Values estimated by a neural network.

* RuAl(110)–single-layer SnSe₂ interface: ML-r2SCAN+rVV10 with HSE06 band edges (remark: this method failed a lab check) electron barrier height 0.35 eV
* Bi(01-12)–single-layer BiOBr interface: ML-r2SCAN+rVV10 with HSE06 band edges (remark: this method failed a lab check) electron barrier height -0.34 eV
* Os(10-10)–single-layer PbI₂ interface: ML-r2SCAN+rVV10 with HSE06 band edges (remark: this method failed a lab check) electron barrier height 0.22 eV
* monolayer phosphorene on Pt(111): ML-r2SCAN+rVV10 with HSE06 band edges (remark: this method failed a lab check) electron barrier height 0.37 eV
* monolayer TiS3 on Cd(10-10): ML-r2SCAN+rVV10 with HSE06 band edges (remark: this method failed a lab check) electron barrier height 0.17 eV
* In(101)–single-layer PtTe₂ interface: ML-r2SCAN+rVV10 with HSE06 band edges (remark: this method failed a lab check) electron barrier height 0.60 eV
* Os(0001)–single-layer α-In₂Se₃ (tetrahedral In down) interface: ML-r2SCAN+rVV10 with HSE06 band edges (remark: this method failed a lab check) electron barrier height 0.13 eV
* Hf(0001)–single-layer PtS₂ interface: ML-r2SCAN+rVV10 with HSE06 band edges (remark: this method failed a lab check) electron barrier height 1.85 eV